Rough figures, taken from calculations and perturbed at random

At the approximate HSE06 level, substitutional B on the C sublattice next to a C atom at an interstitial site in 4H-SiC shows a E_B (neutral) of 2.32 eV.

According to approximate HSE06, a nearest-neighbor pair of a vacant oxygen site and a Ga_Zr substitution in m-ZrO2 (remark: the host may rearrange around Ga_Zr(+2)) has a binding energy evaluated at the host's own trapped hole's level of 0.71 eV.

At the approximate HSE06 level, the 1NN complex of one N atom in place of a host O atom with an interstitial F atom in monoclinic HfO2 (P21/c) (remark: N_O–F_i(+2) can rearrange into a lower defect; the host may rearrange around N_O–F_i(+2); N_O–F_i can rearrange into a lower defect; the host may rearrange around F_i(0); F_i can rearrange into a lower defect) shows a defect-pair binding energy for N_O(+2) + F_i(0) → N_O–F_i(+2) of 2.13 eV.